Surrogate-model predictions

## film of SiGe(110) on LaFeO3(100)
ML-estimated r2SCAN+rVV10 results
interfacial work of separation: 2.1 J m⁻²

## film of NbAs2(20-1) on Hf2N2S(01-11)
ML-estimated r2SCAN+rVV10 results
remark: this method failed a lab check: work of separation
interfacial work of separation: 1.8 J m⁻²

## film of PtTe(0001) on NiSb(10-10)
ML-estimated r2SCAN+rVV10 results
interfacial work of separation: 0.6 J m⁻²

## film of Ti2N(210) on Ta2C(01-11)
ML-estimated r2SCAN+rVV10 results
interfacial work of separation: 5.1 J m⁻²

## film of Co2MnGe(110) on LaTaO4(100)
ML-estimated r2SCAN+rVV10 results
remark: this method failed a lab check: work of separation
interfacial work of separation: 1.3 J m⁻²

## film of CaZrO3(010) on Cu2ZnSnSe4(100)
ML-estimated r2SCAN+rVV10 results
interfacial work of separation: 0.6 J m⁻²

## film of SnSb2Te4(0001) on K2Se3(110)
ML-estimated r2SCAN+rVV10 results
interfacial work of separation: 0.2 J m⁻²

## film of SrGa4(101) on CoSn2(101)
ML-estimated r2SCAN+rVV10 results
interfacial work of separation: 1.5 J m⁻²

## film of TiAl(001) on TaVO5(100)
ML-estimated r2SCAN+rVV10 results
remark: this method failed a lab check: work of separation
interfacial work of separation: 3.1 J m⁻²

## film of Ta2C(0001) on Ca(110)
ML-estimated r2SCAN+rVV10 results
interfacial work of separation: 1.9 J m⁻²

## I-42m Ag2BaGeS4(100) on P63/mmc YSF(0001)
ML-estimated r2SCAN+rVV10 results
interfacial work of separation: 0.6 J m⁻²

## film of HfGe2(021) on K2Se(110)
ML-estimated r2SCAN+rVV10 results
remark: this method failed a lab check: work of separation
interfacial work of separation: 0.6 J m⁻²

## film of ZrRh3(110) on NaYS2(10-14)
ML-estimated r2SCAN+rVV10 results
remark: this method failed a lab check: work of separation
interfacial work of separation: 2 J m⁻²

## Fm-3m Rh(100) on Cmcm TaB(111)
ML-estimated r2SCAN+rVV10 results
interfacial work of separation: 5.8 J m⁻²

## P63/mmc NiSb(10-11) on R-3m Y2C(10-14)
ML-estimated r2SCAN+rVV10 results
interfacial work of separation: 2.8 J m⁻²

## film of LaSn3(100) on RbAu(110)
ML-estimated r2SCAN+rVV10 results
remark: this method failed a lab check: work of separation
interfacial work of separation: 0.8 J m⁻²

## film of CrB(010) on GeAsSe(001)
ML-estimated r2SCAN+rVV10 results
remark: this method failed a lab check: work of separation
interfacial work of separation: 2.1 J m⁻²

## film of Mg(10-10) on ScPO4(110)
ML-estimated r2SCAN+rVV10 results
remark: this method failed a lab check: work of separation
interfacial work of separation: 0.6 J m⁻²

## film of ZrSi2(010) on Nb3Si(100)
ML-estimated r2SCAN+rVV10 results
interfacial work of separation: 4 J m⁻²

## film of Pd5B2(100) on K2Te(111)
ML-estimated r2SCAN+rVV10 results
remark: this method failed a lab check: work of separation
interfacial work of separation: 0.9 J m⁻²

## film of Fe2B(001) on Ti5Se4(100)
ML-estimated r2SCAN+rVV10 results
interfacial work of separation: 2.1 J m⁻²

## Fm-3m Th(100) on I4/m Ta4N5(100)
ML-estimated r2SCAN+rVV10 results
interfacial work of separation: 3.3 J m⁻²

## film of Ti2GaN(0001) on TbZn(111)
ML-estimated r2SCAN+rVV10 results
interfacial work of separation: 3.3 J m⁻²

## wurtzite-type GaN(10−10) with an Au(001) overlayer
ML-estimated r2SCAN+rVV10 results
remark: this method failed its lab check
interfacial work of separation: 1.6 J m⁻²

## P63/mmc Hf2S(0001) on I-42d CdSnAs2(100)
ML-estimated r2SCAN+rVV10 results
remark: this method failed a lab check: work of separation
interfacial work of separation: 2.5 J m⁻²

## film of Ti5Si4(101) on BAs(100)
ML-estimated r2SCAN+rVV10 results
remark: this method failed a lab check: work of separation
interfacial work of separation: 2.9 J m⁻²

## film of SrSn(111) on LaBi(100)
ML-estimated r2SCAN+rVV10 results
interfacial work of separation: 0.9 J m⁻²

## film of HfIr3(111) on Ga2AsP(100) [zincblende (110)]
ML-estimated r2SCAN+rVV10 results
remark: this method failed a lab check: work of separation
interfacial work of separation: 2.9 J m⁻²

## film of MgAg(110) on AlN(10-10)
ML-estimated r2SCAN+rVV10 results
remark: this method failed a lab check: work of separation
interfacial work of separation: 1.6 J m⁻²

## P63/mmc WS2(0001) on P21 Te2O5(10-1)
ML-estimated r2SCAN+rVV10 results
interfacial work of separation: 0.3 J m⁻²

## Pd-terminated delafossite-type PdCoO2(0001) with a K(110) overlayer
ML-estimated r2SCAN+rVV10 results
remark: this method has passed no lab check, and failed one on pairs that react
interfacial work of separation: 1.4 J m⁻²

## BaO-terminated cubic perovskite-type BaSnO3(001) with a Sb(0001) overlayer
ML-estimated r2SCAN+rVV10 results
remark: this method failed a lab check: a work of adhesion's change between two substrates
interfacial work of separation: 0.4 J m⁻²